Estimates from a network trained on simulations for known or invented materials

Calculations on crystalline HfWC2 on amorphous ZrO2 with ML-DFT (r2SCAN) (remark: a learned potential made the glass; this method failed a lab check) yield an effective work function of 3.9 eV.

Calculations on an In$_x$Al$_{1-x}$P (x = 0.875)/Al$_{0.625}$Ga$_{0.375}$As$_{0.8125}$Sb$_{0.1875}$ heterostructure on InP(001) with ML-HSE06 + SOC (remark: this method failed a lab check) yield a hole barrier from the first layer into the second of -0.5 eV.

Calculations on a Zn vacancy (V$_\text{Zn}$) in spinel ZnSc$_2$Se$_4$ (at the allowed chemical potentials that minimize its formation energy) with ML-r²SCAN with HSE06 band edges (remark: further charges may be stable) yield a formation energy with Fermi level in mid gap of 1.2 eV.

Calculations on amorphous Lu39Y35Ti26 oxide with ML-r²SCAN+rVV10 (remark: a learned potential made the glass) yield a density of 6.5 g/cm³.

Calculations on CsAuTeSe2 (C222) with ML-r²SCAN+rVV10 yield a shear modulus of 8 GPa.

Calculations on TiGaAl$_2$ (I4/mmm) with ML-DFT (r2SCAN) yield a formation energy of -0.4 eV per atom.

With ML-DFT (r2SCAN), we obtain for Ca4Lu2N (I41/amd) a plasma frequency of 2.1 eV.

Calculations on a β-Al$_{1.25}$In$_{0.5}$Ga$_{0.25}$O$_3$/β-Ga$_2$O$_3$ heterostructure on β-Al$_{0.25}$Ga$_{1.75}$O$_3$(010) with an ML model of a dielectric-dependent hybrid + SOC (remark: this method failed a lab check) yield an electron barrier from the first layer into the second of -0.4 eV.

Calculations on Ba$_4$RhO$_6$ (R$\bar{3}$c) with ML-DFT (r2SCAN) yield a shear modulus of 40 GPa.

Calculations on a film of Cmcm Nb$_2$B$_3$(010) on P4/nmm LiOH(001) with ML-r²SCAN+rVV10 with HSE06 band edges (remark: this method failed a lab check) yield an electron barrier of 0.8 eV.

With ML-DFT (r2SCAN), we obtain for the cadmium titanate(111) surface (Pm$\bar{3}$m) a surface energy of 1.1 J/m².

With ML-DFT (r2SCAN), we obtain for Cd$_{15}$TcO$_8$Te$_8$ (C2) a predicted band gap of 0.0 eV.